A fitted model's guesses for materials that may not exist (not first-principles results).

[ML-r²SCAN+U, with HSE06's ε∞] NaHf2V3Ni6O16 (P-1): static relative permittivity = 17.6
[ML-DFT (r2SCAN)] amorphous SiO2/HfO2 with a mixed-oxide dipole layer (75% Eu, 25% Li) (remark: a learned potential made the glass; this method failed a lab check; the HfO2 is largely crystalline): V_th shift = -0.580 V
[ML-r²SCAN+rVV10 with HSE06 band edges] HfTe2–1L MoSi2N4 interface (remark: this method failed a lab check): n-type Schottky barrier = 1.24 eV
[ML-DFT (r2SCAN)] Gd4Nb2MoPdO13 (C2/c, #15): ΔE_f = -3.06 eV atom⁻¹
[ML-r²SCAN+U] Ni(SO4)2 (R3, #146): m_e* = 9.9 m_0
[an ML model of a dielectric-dependent hybrid with spin–orbit coupling] SrSnxTi1−xO3 (x = 0.75)/Sr0.5Ca0.5Zr0.5Hf0.5O3 interface on a (001) KSbO3 substrate (remark: this method failed a lab check): valence band offset (SrSn0.75Ti0.25O3 relative to Sr0.5Ca0.5Zr0.5Hf0.5O3) = 0.06 eV
[ML-DFT (r2SCAN)] NiAlCr4S8 (F-43m, #216): bulk elastic modulus = 95 GPa
[ML-r²SCAN+rVV10] P-3m1 CaCd2As2(10-11) on Ia-3 Lu2O3(100) (remark: this method failed a lab check): ideal work of separation (W_sep) = 1.32 J/m²
[ML-r²SCAN+rVV10] AgGa4P3Se2 (P2, #3): bulk elastic modulus = 76 GPa
[ML-hybrid DFT (HSE06)] Ba3Ra3Sc2N6 (C2/c, #15): ε_inf = 6.20
[ML-r²SCAN with HSE06 band edges] Gd5Si3O12N (P63/m, #176), vacancy on the O sublattice, growth conditions most conducive to defect formation (remark: further charges may be stable): formation energy for E_F in the middle of the band gap = 1.07 eV
[ML-r²SCAN with hybrid band edges] amorphous Si0.8Ti0.2S2 on GaAs (remark: a learned potential made the glass; this method failed a lab check): conduction band offset (Si0.8Ti0.2S2 relative to GaAs) = 1.53 eV
[ML-DFT (r2SCAN)] PtMgPoO5 (C2/c, #15): predicted bandgap energy = 0.86 eV
[ML-DFT (r2SCAN)] ThMnSn2 (Pm, #6): ΔE_f = -0.37 eV atom⁻¹
[ML-DFT (r2SCAN)] Ba2CaNb2As4 (C2/m, #12): predicted bandgap energy = 0.00 eV
[ML-DFT (r2SCAN)] Y2CuAgGa2 (P3m1, #156): ω_p = 3.65 eV
[ML-DFT (r2SCAN)] InGa4Cu4Sn (Fmm2, #42): ω_p = 6.51 eV
[ML-r²SCAN with HSE06 band edges] c-BN (001) with a RhIn overlayer (remark: this method failed a lab check): n-type Schottky barrier = 3.52 eV
[ML-r²SCAN with HSE06 band edges] OS2 (Pnma, #62), Se on the S site, growth conditions most conducive to defect formation (remark: further charges may be stable): formation energy for E_F in the middle of the band gap = 0.13 eV
[ML-DD-RSH-CAM] cubic hafnium pyrovanadate (Pa-3, #205), H at an interstitial site (remark: further charges may be stable): E(+/0) - E_VBM = 3.28 eV
[ML-DFT (r2SCAN)] Rb2ThW3O12 (R-3m): m_e* = 1.39 m_0
[ML-r²SCAN+rVV10] Ba9LaPd2Pt5 (R-3m, #166): ΔE_f = -0.68 eV atom⁻¹
[ML-r²SCAN+rVV10] ZrP2Te6 (R3, #146), for T = 300 K: lattice thermal conductivity κ_l in the absence of isotopic disorder = 1.66 W m-1 K-1
[ML-DFT (r2SCAN)] cesium strontium bromide(101) surface (Pnma, #62): valence band maximum below the vacuum level = 6.38 eV
[ML-DFT (r2SCAN)] a-SiO2/indium oxide/a-HfO2 heterostructure with an interlayer cation sheet density of 10.9×10¹⁴ cm⁻² (remark: a learned potential made the glass; this method failed a lab check; the HfO2 is largely crystalline): V_th shift = -0.168 V
[ML-DFT (r2SCAN)] TcGaGe(110) surface (Cmcm, #63), from the bulk band edges: valence band maximum below the vacuum level = 4.29 eV
[ML-DFT (r2SCAN)] amorphous Mg0.56Ta0.23Si0.21O1.56 (remark: a learned potential made the glass): formation energy = -2.95 eV atom⁻¹
[an ML model of a learned potential] amorphous Ge0.42Se0.21S0.37: density = 3.70 g/cm3
[ML-DFT (r2SCAN)] Ti3Y/a-Al2O3 stack, interfacial oxygen 2 nm⁻² (remark: a learned potential made the glass): unrelaxed work of adhesion = 3.75 J/m²
[ML-DFT (r2SCAN)] Ge2Zr2Os2PdPtSb4(100) surface (Pmm2, #25): WF = 4.42 eV
[ML-r²SCAN+rVV10] K12Ca9Ta2Se33(010) surface (P1, #1): surface energy = 0.36 J/m²
[ML-DFT (r2SCAN)] barium stannate (Pnma, #62), Sn–Ba antisite pair, charge: 0: E_f (close antisite pair) = 4.92 eV